MoLaO<sub>4</sub>Cl (space group Pc); ML-r2SCAN meta-GGA; ΔE(VB1–VB2): 0.066 eV
CuRb<sub>2</sub>SbBr<sub>6</sub> (space group Fm-3m); ML-r2SCAN meta-GGA; ΔE(VB1–VB2): 0.633 eV
InLa<sub>2</sub>CS<sub>2</sub>N<sub>3</sub> (space group P-1); ML-r2SCAN meta-GGA; ΔE(VB1–VB2): 0.075 eV
AgBiO<sub>2</sub> (space group P2<sub>1</sub>/m); ML-r2SCAN meta-GGA; ΔE(VB1–VB2): 0.282 eV
C<sub>12</sub>H<sub>20</sub>BAlSi (space group P2<sub>1</sub>); ML-r2SCAN+rVV10; ΔE(VB1–VB2): 0.004 eV
Na<sub>2</sub>Sr<sub>2</sub>CuHC<sub>5</sub> (space group P1); ML-r2SCAN meta-GGA; ΔE(VB1–VB2): 0.263 eV
Ag<sub>3</sub>In<sub>2</sub>GeAsSe<sub>5</sub> (space group P-1); ML-r2SCAN meta-GGA; ΔE(VB1–VB2): 0.095 eV
CdCs<sub>2</sub>ICl<sub>3</sub> (space group Amm2); ML-r2SCAN+rVV10; ΔE(VB1–VB2): 0.031 eV
ScBi<sub>2</sub>Na<sub>3</sub>Se<sub>6</sub> (space group C2/m); ML-r2SCAN meta-GGA; ΔE(VB1–VB2): 0.408 eV
Ba<sub>2</sub>OBrF (space group P3m1); ML-r2SCAN+rVV10; ΔE(VB1–VB2): 0.009 eV
PbBiO2At (space group I4mm); ML-r2SCAN meta-GGA; ΔE(VB1–VB2): 0.441 eV
B<sub>32</sub>H<sub>32</sub>N<sub>2</sub> (space group P-1); ML-r2SCAN+rVV10; ΔE(VB1–VB2): 0.011 eV
InKCs<sub>2</sub>F<sub>6</sub> (space group Fm-3m); ML-r2SCAN meta-GGA; ΔE(VB1–VB2): 0.000 eV
TiSi<sub>2</sub>N<sub>4</sub> (space group P4<sub>1</sub>22); ML-r2SCAN meta-GGA; ΔE(VB1–VB2): 0.038 eV
C27H28LuI2PFe (space group P1); ML-r2SCAN+rVV10; ΔE(VB1–VB2): 0.049 eV
ReBaO<sub>5</sub> (space group Imm2); ML-r2SCAN meta-GGA; ΔE(VB1–VB2): 0.659 eV
Zn<sub>3</sub>GeTe<sub>5</sub> (space group Cmc2<sub>1</sub>); ML-r2SCAN+rVV10; ΔE(VB1–VB2): 0.006 eV
C<sub>6</sub>H<sub>3</sub>Br<sub>3</sub>O<sub>2</sub> (space group P2<sub>1</sub>2<sub>1</sub>2<sub>1</sub>); ML-r2SCAN+rVV10; ΔE(VB1–VB2): 0.001 eV
P<sub>2</sub>H<sub>7</sub>C<sub>20</sub>O<sub>2</sub>F<sub>9</sub> (space group P3); ML-r2SCAN+rVV10; ΔE(VB1–VB2): 0.048 eV
B<sub>13</sub>H<sub>15</sub>N<sub>3</sub>La<sub>3</sub> (space group Cc); ML-r2SCAN+rVV10; ΔE(VB1–VB2): 0.010 eV
TmTlP<sub>2</sub>O<sub>6</sub> (space group P2<sub>1</sub>); ML-r2SCAN+rVV10; ΔE(VB1–VB2): 0.020 eV
SnGa<sub>2</sub>RaS<sub>6</sub> (space group P1); ML-r2SCAN meta-GGA; ΔE(VB1–VB2): 0.085 eV
BaSnPb10Se6S6 (space group P2/c); ML-r2SCAN+rVV10; ΔE(VB1–VB2): 0.164 eV
Tl<sub>5</sub>Fr<sub>6</sub>I<sub>17</sub> (space group P2<sub>1</sub>); ML-r2SCAN+rVV10; ΔE(VB1–VB2): 0.036 eV
Ca<sub>6</sub>N<sub>3</sub>F<sub>2</sub>Cl (space group P-3m1); ML-r2SCAN meta-GGA; ΔE(VB1–VB2): 0.000 eV
BaLi2TiGeS4O4 (space group P21/c); ML-r2SCAN+rVV10; ΔE(VB1–VB2): 0.020 eV
AlTaO<sub>4</sub> (space group Pna2<sub>1</sub>); ML-r2SCAN meta-GGA; ΔE(VB1–VB2): 0.007 eV
C<sub>13</sub>H<sub>21</sub>Cl<sub>2</sub>FN<sub>2</sub>Pd (space group P-1); ML-r2SCAN+rVV10; ΔE(VB1–VB2): 0.038 eV
C<sub>3</sub>H<sub>9</sub>F<sub>3</sub>P<sub>2</sub> (space group P2<sub>1</sub>/c); ML-r2SCAN+rVV10; ΔE(VB1–VB2): 0.000 eV
C<sub>16</sub>H<sub>12</sub>Br<sub>2</sub>N<sub>4</sub>Zn (space group P-1); ML-r2SCAN+rVV10; ΔE(VB1–VB2): 0.036 eV
Ga3SF7 (space group P3m1); ML-r2SCAN+rVV10; ΔE(VB1–VB2): 0.000 eV
U<sub>3</sub>BaK<sub>4</sub>O<sub>12</sub> (space group Im-3m); ML-r2SCAN meta-GGA; ΔE(VB1–VB2): 0.003 eV